A fitted model's guesses for possibly hypothetical materials (not first-principles results).

Task: estimate the ML-r2SCAN result for Hg2As2IrPd (P-4m2).
Answer: shear modulus G 16 GPa

Task: estimate the ML-r2SCAN result for Hf<sub>2</sub>TiIn<sub>3</sub> (Cmmm).
Answer: shear modulus G 62 GPa

Q: What does ML-r2SCAN+U give for PbFe2(PO4)2(OH)2 (Cc)?
A: The shear modulus G is 49 GPa.

Q: What does ML-r2SCAN give for TlH<sub>5</sub>P<sub>2</sub>O<sub>8</sub> (P2<sub>1</sub>/m)?
A: The shear modulus G is 8 GPa.

Task: estimate the ML-r2SCAN result for AcPr<sub>3</sub>YAl<sub>3</sub>O<sub>12</sub> (Pmm2).
Answer: shear modulus G 113 GPa

Task: estimate the ML-r2SCAN result for Hf<sub>2</sub>Fe<sub>3</sub>B<sub>4</sub>C<sub>2</sub>I (Imm2).
Answer: shear modulus G 63 GPa

Q: What does ML-r2SCAN+rVV10 give for BiNiSe (Pnma)?
A: The shear modulus G is 30 GPa.

Task: estimate the ML-r2SCAN result for Ag<sub>5</sub>Ta<sub>8</sub>S<sub>24</sub> (P1).
Answer: shear modulus G 19 GPa

Q: What does ML-r2SCAN give for Co<sub>2</sub>Cu<sub>2</sub>Be<sub>3</sub>Si (Pn-3m)?
A: The shear modulus G is 102 GPa.

Q: What does ML-r2SCAN+U give for Li2Ti3(BO3)3 (P213)?
A: The shear modulus G is 52 GPa.

Q: What does ML-r2SCAN+rVV10 give for CsLuO<sub>2</sub> (R-3m)?
A: The shear modulus G is 54 GPa.

Task: estimate the ML-r2SCAN result for V<sub>10</sub>Si<sub>6</sub>B (P-31m).
Answer: shear modulus G 149 GPa

Q: What does ML-r2SCAN+rVV10 give for Ga<sub>2</sub>FeSe (P4/mmm)?
A: The shear modulus G is 37 GPa.

Task: estimate the ML-r2SCAN result for ZrTi<sub>10</sub>Ni<sub>3</sub>Bi<sub>3</sub>As (F-43m).
Answer: shear modulus G 62 GPa

Task: estimate the ML-r2SCAN+rVV10 result for Ca<sub>8</sub>CoRhPd<sub>6</sub>Sb<sub>8</sub> (F-43m).
Answer: shear modulus G 34 GPa

Q: What does ML-r2SCAN+rVV10 give for Si<sub>2</sub>Se<sub>3</sub> (P-1)?
A: The shear modulus G is 8 GPa.